Estimates for ideal, clean interfaces

Crystal, Method, Remark, Result
Fm-3m Cu(111) on Fm-3m Rh2P(100), ML-estimated r2SCAN+rVV10, -, ideal work of separation (W_sep) 3.75 J/m^2
LaPd3(110)/WN(10-10) stack, ML-estimated r2SCAN+rVV10, -, ideal work of separation (W_sep) 2.21 J/m^2
PbTi3O7(100)/FeSi(110) stack, ML-estimated r2SCAN+rVV10, -, ideal work of separation (W_sep) 1.12 J/m^2
ZrTe5(010)/Ta2GaC(0001) stack, ML-estimated r2SCAN+rVV10, -, ideal work of separation (W_sep) 1.94 J/m^2
Ta2Si(211)/TiC(100) stack, ML-estimated r2SCAN+rVV10, -, ideal work of separation (W_sep) 3.21 J/m^2
AgAlTe2(110)/Li2CeP2(0001) stack, ML-estimated r2SCAN+rVV10, -, ideal work of separation (W_sep) 0.39 J/m^2
P-6m2 InSe(0001) on Pbam Pb3O4(100), ML-estimated r2SCAN+rVV10, -, ideal work of separation (W_sep) 0.25 J/m^2
Ti6Ge5(110)/c-BN(110) stack, ML-estimated r2SCAN+rVV10, this method failed a lab check: work of separation, ideal work of separation (W_sep) 1.52 J/m^2
TiAl3(112)/rhombohedral LaAlO3(11-20) stack, ML-estimated r2SCAN+rVV10, this method failed a lab check: work of separation, ideal work of separation (W_sep) 1.51 J/m^2
Pd(001) on layered boron nitride-type BN(0001), ML-estimated r2SCAN+rVV10, this method failed its lab check, separation work 0.6 J/m^2
HfH2(101)/MgI2(0001) stack, ML-estimated r2SCAN+rVV10, this method failed a lab check: work of separation, ideal work of separation (W_sep) 0.21 J/m^2
ZnTiO3(0001)/ZnTe(111)B stack, ML-estimated r2SCAN+rVV10, -, ideal work of separation (W_sep) 0.96 J/m^2
ZrS2(0001)/Ba2ZnN2(101) stack, ML-estimated r2SCAN+rVV10, -, ideal work of separation (W_sep) 0.7 J/m^2
ZrC(100)/NiGe(001) stack, ML-estimated r2SCAN+rVV10, -, ideal work of separation (W_sep) 2.14 J/m^2
Gd3NbO7(010)/KPrO2(10-14) stack, ML-estimated r2SCAN+rVV10, -, ideal work of separation (W_sep) 1 J/m^2
ZrSi(010)/Hf3Ge(100) stack, ML-estimated r2SCAN+rVV10, -, ideal work of separation (W_sep) 3.27 J/m^2